Machine-learning estimates, not calculations

Pt (111) (Fm-3m) with a PrMg (100) (Pm-3m) overlayer
functional: surrogate r²SCAN+rVV10
ideal work of separation (W_sep): 4.42 J m-2